Output of a DFT surrogate for known or invented materials:

Sr₄As₂O in #139 / ML-r2SCAN+rVV10 / upper limit of the phonon spectrum 451 cm-1
CaO₂ in #33 / ML-DFT (r2SCAN) / upper limit of the phonon spectrum 903 cm-1
ordered Y₂Si₀.₅Ge₀.₅O₅ in #122 / ML-DFT (r2SCAN) / upper limit of the phonon spectrum 981 cm-1
Na₅Tb₄Si₄O₁₆F in #82 / ML-DFT (r2SCAN) / upper limit of the phonon spectrum 1055 cm-1
Pt2Ga2Te5 in C2/m / ML-DFT (r2SCAN) / upper limit of the phonon spectrum 235 cm-1
InMoO₄(O₂) in #11 / ML-DFT (r2SCAN) / upper limit of the phonon spectrum 1130 cm-1
ScTaO4 in Pnc2 / ML-DFT (r2SCAN) / upper limit of the phonon spectrum 840 cm-1
Ti5Sn3 in F-43m / ML-DFT (r2SCAN) / upper limit of the phonon spectrum 294 cm-1
Gd6PuO12 in R-3 / ML-r2SCAN+U / upper limit of the phonon spectrum 674 cm-1
NiFeF₄ in #65 / ML-r2SCAN+U / upper limit of the phonon spectrum 545 cm-1
YPt₅Ga₂ in #139 / ML-DFT (r2SCAN) / upper limit of the phonon spectrum 243 cm-1
Ru2HfGa in P4/mmm / ML-DFT (r2SCAN) / upper limit of the phonon spectrum 254 cm-1
BaFe₂O₄ in #36 / ML-r2SCAN+U / upper limit of the phonon spectrum 787 cm-1
ZnFeGaO4 in P-1 / ML-DFT (r2SCAN) / upper limit of the phonon spectrum 717 cm-1
ZnMn₂F₆ in #136 / ML-r2SCAN+U / upper limit of the phonon spectrum 502 cm-1
Tc₆Si₂B in #189 / ML-DFT (r2SCAN) / upper limit of the phonon spectrum 606 cm-1
IrMg in #62 / ML-DFT (r2SCAN) / upper limit of the phonon spectrum 328 cm-1
AlF₃ in #84 / ML-DFT (r2SCAN) / upper limit of the phonon spectrum 811 cm-1
monoclinic CsZnPO₄ / ML-r2SCAN+U / upper limit of the phonon spectrum 1163 cm-1
Sr2Sn3S8 in R-3m / ML-r2SCAN+rVV10 / upper limit of the phonon spectrum 351 cm-1
Al₄PdS₇ in #31 / ML-DFT (r2SCAN) / upper limit of the phonon spectrum 541 cm-1
Ba₂₁AlP₇N₈ in #62 / ML-DFT (r2SCAN) / upper limit of the phonon spectrum 561 cm-1
Co₂ScSbO₆ in #146 / ML-r2SCAN+U / upper limit of the phonon spectrum 705 cm-1
NaMnU2O6 in C2/c / ML-r2SCAN+U / upper limit of the phonon spectrum 678 cm-1